Values estimated by a neural network for real and hypothetical materials (not first-principles results)

## Ca2 Mn1 O6 Rh1 (space group C2/m, no. 12)
ML-r2SCAN results
bulk modulus: 181 GPa

## Pd (111) on a Mo-terminated rhombohedral MoB2-type MoB2 (0001) substrate
ML-r2SCAN+rVV10 results
remark: this method failed a lab check
work of separation: 5.1 J/m²

## Pd2HfSn (space group Fm-3m)
ML-PBEsol results
shear modulus: 31 GPa

## Mo15 N16 O9 Te1 (space group R3, no. 146), (21-31) slab
ML-PBEsol results
surface energy: 1.7 J/m²

## Hf(0001) on Y2SiO5(001) (X2 oxyorthosilicate structure)
ML-r2SCAN+rVV10 with HSE06 band edges results
electron barrier: 2.2 eV

## Ca (space group Im-3m, no. 229), dilute limit of Ti doping
ML-r2SCAN results
heat of solution from its element: 1.2 eV

## Mg16 O44 Sc2 Si7 Sn1 W3 (space group P4/nmm, no. 129), (001) slab
ML-r2SCAN results
ionization potential: 6.4 eV

## interface of PbTiO3 with LaScO3, (001) orientation, at the in-plane lattice constant of BaSn0.5Ge0.5O3
an ML model of a dielectric-dependent hybrid+SOC results
remark: this method failed a lab check
electron barrier from the first layer into the second: 2.7 eV

## B2 V3 (space group R-3c, no. 167)
ML-r2SCAN results
plasma frequency: 3.7 eV

## monolayer InSe on Bi(01-12)
ML-r2SCAN+rVV10 with HSE06 band edges results
remark: this method failed a lab check
electron barrier: 0.2 eV

## ekanite (Ca2ThSi8O20), Sm(Th)
ML-DD-RSH-CAM results
remark: further charges may be stable; 4f levels left out
transition level above valence band (0/-1): 3.0 eV

## TiPd12Si3 (space group P-31m)
ML-r2SCAN results
predicted band gap: 0.0 eV

## KCuZrSe3 (space group Cmcm)
ML-r2SCAN results
mean electron mass: 0.7 electron masses

## Cs1 Ga1 Nd1 P7 (space group P-42_1m, no. 113)
ML-r2SCAN+rVV10 results
mean lattice thermal conductivity with one isotope of each element at 300 K by the Boltzmann equation in r2SCAN: 2.0 W/(m K)

## Bi2 S10 Sr7 (space group C2, no. 5)
ML-r2SCAN+rVV10 results
bulk modulus: 49 GPa

## Ca3 Ge4 La2 (space group P2_1/c, no. 14)
ML-r2SCAN results
energy of formation: -0.9 eV per atom

## Na1 Pt2 S3 (space group P6_3mc, no. 186), Na(i)
ML-HSE06 results
remark: further charges may be stable
transition level above valence band (+1/0): 1.9 eV

## Pm-3m Sc3InN(100) on Fm-3m NaCl(100)
ML-r2SCAN+rVV10 with HSE06 band edges results
remark: this method failed a lab check
electron barrier: 1.0 eV

## a-Nb2O5 deposited on monolayer MoSe2
ML-r2SCAN with hybrid band edges results
remark: a learned potential made the glass; this method failed a lab check
electron barrier: -0.1 eV

## La2 O11 Se4 (space group C2/c, no. 15), O(i)
ML-r2SCAN with HSE06 band edges results
remark: further charges may be stable
transition level above valence band (+1/0): 1.1 eV

## a-Ga9S38Sb53
ML-HSE06 results
remark: a learned potential made the glass
predicted gap without tail states: 1.5 eV

## Ba2 Rb1 Se5 U1 (space group Immm, no. 71)
ML-HSE06 results
predicted band gap: 1.6 eV

## PbSiS3 (space group P4mm), Pb migration by the vacancy mechanism, charge: 2, path: the easiest
ML-r2SCAN on a learned potential's paths results
migration barrier: 1.3 eV

## double perovskite Sr2MnTeO6 (space group P2_1/c, no. 14), Sr(Te), growth conditions giving the lowest defect formation energy
ML-r2SCAN with HSE06 band edges results
remark: further charges may be stable
formation energy with Fermi level in mid gap: 3.7 eV